crystal  symmetry  method  bulk modulus B [GPa]
Cs₂GeO₃  Cmcm  ML-r2SCAN+rVV10  42.7
CuVO4  C2/c  ML-r2SCAN  27.6